ML-r2SCAN predicts that Pd<sub>5</sub>GaBi (P4/mmm) has a plasma frequency ω<sub>p</sub> of 3.6 eV.
ML-r2SCAN gives amorphous Si92Al8 oxynitride with 19% N (remark: a learned potential made the glass) a predicted electronic gap counting tail states of 4.1 eV.